These calculated values have been blurred a little, so none is exact.

What does approximate DFT-r2SCAN give for the segregation energy at the most favorable site of Rh alloyed with Ni (T = 450 K)? -0.17 eV.
Applied to a complex of Al at the Hf position and Si at the Hf position in monoclinic HfO2, approximate PBE0 gives the (-1/0) CTL above the VBM as 1.44 eV.
The value we adopt for the approximate DFT-HSE06 binding energy of the complex for neutral defects (positive means attraction) of F on C's site next to Si on C's site in 4H-SiC (P63mc) is about 2.0 eV.
We report the approximate HSE06 + spin-orbit coupling valence band offset of ZnS0.5Te0.5 with respect to In0.3125Ga0.6875As for ZnS0.5Te0.5/In0.3125Ga0.6875As on In0.3125Ga0.6875As(110) as about -0.57 eV.
In the approximate DFT-r2SCAN description of a complex of a substitutional N atom and the vacancy in Ge, the binding energy of the complex for N_Ge⁰ + V_Ge⁻¹ -> (N_Ge-V_Ge)⁻¹ (positive means attraction) is 1.60 eV.
The entry for migration of the Cr interstitial in θ-Al2O3 (neutral, unpaired electrons: 4) records the approximate DFT-r2SCAN two-dimensional migration barrier ΔEm in the (2 0 1) plane (upper limit) as about 2.63 eV.
In the case of the Si0.625Ge0.25Sn0.125/Ge interface, pseudomorphic on Si(001), the conduction band offset of Ge with respect to Si0.625Ge0.25Sn0.125 from approximate HSE06 + spin-orbit coupling is 0.40 eV.
What does approximate DFT-HSE06 give for the ΔE_seg (GaAs bulk → interface) of the Be-for-Al or Be-for-Ga substitution at the heterointerface of AlAs on (001)-oriented GaAs (1.56×10¹⁴ per cm²)? about 0.11 eV.
Note on Mg at the Al position in alpha-Al2O3: (-1/0) CTL above the VBM with approximate DFT-HSE06 is 0.21 eV.
According to approximate DFT-r2SCAN, the segregation energy relative to bulk germanium for Te substituting for Ge or Si at the interface between Si0.5Ge0.5 and the Ge(001) substrate (0.78×10¹⁴ per cm²) (remark: the alloy is an ordered stand-in) equals -0.14 eV.
